Estimated by a model fitted to DFT

According to ML-estimated r2SCAN+rVV10, BaAg₂ (112)/HfS₂ (0001) (remark: this method failed a lab check: work of separation) has a work of separation of 1.07 J/m². At the ML-estimated r2SCAN+rVV10 level, P63/mmc Ru(10-11) on Fm-3m Th(100) shows a work of separation of 4.18 J/m². According to ML-estimated r2SCAN+rVV10, P63/mmc ZrNi3(10-11) on Fm-3m CeO2(111) (remark: this method failed a lab check: work of separation) has a work of separation of 2.63 J/m². At the ML-estimated r2SCAN+rVV10 level, Pt (100)/SrPd₂ (111) shows a work of separation of 3.04 J/m². At the ML-estimated r2SCAN+rVV10 level, V₃B₄ (001)/BaSnO₃ (100) (remark: this method failed a lab check: work of separation) shows a work of separation of 3.83 J/m². At the ML-estimated r2SCAN+rVV10 level, I4/mmm TiH2(101) on R-3 In6WO12(0001) (remark: this method failed a lab check: work of separation) shows a work of separation of 1.77 J/m². At the ML-estimated r2SCAN+rVV10 level, Pm-3m TmTl(110) on Pm-3m CoAl(110) shows a work of separation of 2.7 J/m². According to ML-estimated r2SCAN+rVV10, MnIr (101)/YAlO₃ (110) (remark: this method failed a lab check: work of separation) has a work of separation of 1.76 J/m². According to ML-estimated r2SCAN+rVV10, Fd-3m LuIr2(111) on P3121 Te(10-10) (remark: this method failed a lab check: work of separation) has a work of separation of 2.65 J/m². At the ML-estimated r2SCAN+rVV10 level, NiGe (001)/Cu (111) shows a work of separation of 2.69 J/m². According to ML-estimated r2SCAN+rVV10, NiSi₂ (110)/Cu₂SiSe₃ (010) (remark: this method failed a lab check: work of separation) has a work of separation of 1.25 J/m². At the ML-estimated r2SCAN+rVV10 level, P4/mmm MnGa(001) on I4/mmm Ca4Sb2O(001) (remark: this method failed a lab check: work of separation) shows a work of separation of 1.09 J/m². According to ML-estimated r2SCAN+rVV10, TaNi₃ (010)/NiB (010) has a work of separation of 3.99 J/m². At the ML-estimated r2SCAN+rVV10 level, the Fe (110)/Ta₂B (101) interface (remark: this method has passed no lab check, and failed one on pairs that react) shows a work of separation of 4.78 J/m². At the ML-estimated r2SCAN+rVV10 level, the Li (110)/TiC (001) interface (remark: this method has passed no lab check, and failed one on pairs that react) shows a work of separation of 1.78 J/m². At the ML-estimated r2SCAN+rVV10 level, Li (110)/MgAl₂C₂ (101̄1) (remark: this method failed a lab check: work of separation) shows a work of separation of 1.36 J/m².